Compound; Symmetry; Case; Functional; Remark; Result
Ca3AsBr3; #221; As antisite on the Br site; ML-DD-RSH-CAM; further charges may be stable; donor level (+/0) above Ev 0.82 eV
amorphous S49Se51; -; -; ML-r²SCAN; a learned potential made the glass; static k value 6.45
amorphous Si0.78Mg0.22OxNy (N/(N+O) = 0.34); -; -; ML-r²SCAN; a learned potential made the glass; estimated Eg including tail states 3.49 eV
Sc3BVS7; #83; -; ML-r²SCAN; without LO-TO splitting; highest optical phonon frequency at Γ 662 cm⁻¹
MgGaAlTe2Po2; P3; -; ML-r2SCAN and r2SCAN+rVV10; -; high-frequency dielectric constant 8.1
CuZr; #62; -; ML-r²SCAN; -; ωp 2.71 eV
P-3m1 CaI2(0001) on I-42d CuInS2(110); -; -; ML-r2SCAN+rVV10 with HSE06 band edges; -; valence band offset (CaI2 relative to CuInS2) -1.28 eV
amorphous Si0.61Ca0.24B0.15O1.685; -; -; ML-r2SCAN+rVV10; a learned potential made the glass; modulus of elasticity 60 GPa
In5ZnMg8; #82; -; ML-r²SCAN; -; G 14.9 GPa
Zr; P63/mmc; dilute Ir solute; ML-r²SCAN; -; solution energy relative to the elemental solute -0.59 eV
amorphous B0.75N0.25 (2.094 g/cm3); -; -; ML-r2SCAN+rVV10; a learned potential made the glass; modulus of elasticity 223 GPa
I-43d Y2C3(100) on Fm-3m MgO(100), fit 2; -; -; ML-r2SCAN+rVV10 with HSE06 band edges; this method failed a lab check; electron injection barrier 2.67 eV
a-Be0.7Y0.3O1.15 on top of 4H-SiC; -; -; ML-r2SCAN with hybrid band edges; "a learned potential made the glass; this method failed a lab check"; conduction band offset (CBO, Be0.7Y0.3O1.15 minus 4H-SiC) 1.20 eV
cubic cesium auride (110)/cubic strontium sulfide (100) heterostructure; -; -; ML-r2SCAN+rVV10 with HSE06 band edges; -; valence band offset (CsAu relative to SrS) 1.31 eV
CrAlO3; #5; (001) slab; ML-r²SCAN; -; ionization energy 5.46 eV
bilayer MoNCl3; -; -; ML-r2SCAN+rVV10; this method failed a lab check; reversible work of separation per unit interface area 0.161 J m⁻²